Estimates for ideal, clean interfaces

Task: estimate the estimated r²SCAN+rVV10 result for LuIr2(111) on SrAgP(10-10) (remark: this method failed a lab check: work of separation).
Answer: work of separation W_sep 2.27 J m-2

Q: What does estimated r²SCAN+rVV10 give for Fm-3m HfO2(111) on Pmn21 Cu2ZnSiS4(010)?
A: The work of separation W_sep is 0.73 J m-2.

Task: estimate the estimated r²SCAN+rVV10 result for monoclinic MoO2(010) on InGaN2(010) [wurtzite (10-10)] (remark: this method failed a lab check: work of separation).
Answer: work of separation W_sep 1.51 J m-2

Q: What does estimated r²SCAN+rVV10 give for I41/amd Sn(110) on I41/a BaAu2O4(110) (remark: this method failed a lab check: work of separation)?
A: The work of separation W_sep is 2.09 J m-2.

Q: What does estimated r²SCAN+rVV10 give for V6Si5(011) on MnAs(10-10)?
A: The work of separation W_sep is 2.21 J m-2.

Q: What does estimated r²SCAN+rVV10 give for Au(111) on Ni3Si(100)?
A: The work of separation W_sep is 3.5 J m-2.

Q: What does estimated r²SCAN+rVV10 give for Fm-3m La(111) on P63/mmc WS2(0001) (remark: this method failed a lab check: work of separation)?
A: The work of separation W_sep is 1.28 J m-2.

Q: What does estimated r²SCAN+rVV10 give for AlInN2(100) [wurtzite (11-20)] on PrSF(001)?
A: The work of separation W_sep is 1.92 J m-2.

Q: What does estimated r²SCAN+rVV10 give for I-4 Ti3Ge(110) on Pm-3m Sc3InN(110)?
A: The work of separation W_sep is 2.23 J m-2.

Task: estimate the estimated r²SCAN+rVV10 result for SrSn(111) on NiSi2(110).
Answer: work of separation W_sep 1.45 J m-2

Q: What does estimated r²SCAN+rVV10 give for PrMg2(110) on YPo(100)?
A: The work of separation W_sep is 1.28 J m-2.

Task: estimate the estimated r²SCAN+rVV10 result for Cr5B3(001) on Fe4N(100).
Answer: work of separation W_sep 6.76 J m-2

Q: What does estimated r²SCAN+rVV10 give for CuAu(101) on W-terminated WC(0001) (remark: this method has passed no lab check, and failed one on pairs that react)?
A: The work of separation W_sep is 3.92 J m-2.

Q: What does estimated r²SCAN+rVV10 give for Sr3SiO5(100) on AlInN2(110) [wurtzite (10-10)]?
A: The work of separation W_sep is 1.56 J m-2.

Q: What does estimated r²SCAN+rVV10 give for TmAu(110) on CuS2(110)?
A: The work of separation W_sep is 2.87 J m-2.

Task: estimate the estimated r²SCAN+rVV10 result for ZrGe(001) on Tm(10-11).
Answer: work of separation W_sep 2.67 J m-2

Task: estimate the estimated r²SCAN+rVV10 result for Mo(110) on BaCO3(001) (remark: this method failed a lab check: work of separation).
Answer: work of separation W_sep 0.45 J m-2

Task: estimate the estimated r²SCAN+rVV10 result for TaN(10-10) [P-62m] on CuInS2(110) (remark: this method failed a lab check: work of separation).
Answer: work of separation W_sep 2.31 J m-2

Task: estimate the estimated r²SCAN+rVV10 result for Cmcm HfGe2(010) on Pm-3m LaPd3(100).
Answer: work of separation W_sep 3.2 J m-2

Q: What does estimated r²SCAN+rVV10 give for BaPbO3(100) on ScBO3(10-11)?
A: The work of separation W_sep is 1.15 J m-2.

Q: What does estimated r²SCAN+rVV10 give for NiGe(101) on YB2(10-10)?
A: The work of separation W_sep is 4.09 J m-2.

Q: What does estimated r²SCAN+rVV10 give for Fm-3m Pb(100) on P42/mnm TiO2(101) (remark: this method failed a lab check: work of separation)?
A: The work of separation W_sep is 0.48 J m-2.

Task: estimate the estimated r²SCAN+rVV10 result for NbAu2(10-10) on KO(111) (remark: this method failed a lab check: work of separation).
Answer: work of separation W_sep 3.65 J m-2

Task: estimate the estimated r²SCAN+rVV10 result for Sn(100) on TiSi2(010) [Cmcm].
Answer: work of separation W_sep 2.05 J m-2

Q: What does estimated r²SCAN+rVV10 give for rhombohedral Al2O3(0001) on AgBr(100)?
A: The work of separation W_sep is 0.9 J m-2.

Task: estimate the estimated r²SCAN+rVV10 result for V3S(110) on AlSb(100) (remark: this method failed a lab check: work of separation).
Answer: work of separation W_sep 1.82 J m-2

Q: What does estimated r²SCAN+rVV10 give for TiO2(100) [P42/mnm] on BiOI(001)?
A: The work of separation W_sep is 0.17 J m-2.

Q: What does estimated r²SCAN+rVV10 give for PaAs2(001) on Ni3P(100)?
A: The work of separation W_sep is 2.21 J m-2.

Task: estimate the estimated r²SCAN+rVV10 result for SrGa4O7(100) on Ba3P2O8(0001).
Answer: work of separation W_sep 1.4 J m-2

Q: What does estimated r²SCAN+rVV10 give for Bi2Ru2O7(111) on SrMg2N2(0001) (remark: this method failed a lab check: work of separation)?
A: The work of separation W_sep is 2.03 J m-2.

Q: What does estimated r²SCAN+rVV10 give for W5Si3(101) on CdO(100) (remark: this method failed a lab check: work of separation)?
A: The work of separation W_sep is 2.28 J m-2.

Task: estimate the estimated r²SCAN+rVV10 result for Nb4N5(100) on PtCoO2(01-12).
Answer: work of separation W_sep 2.06 J m-2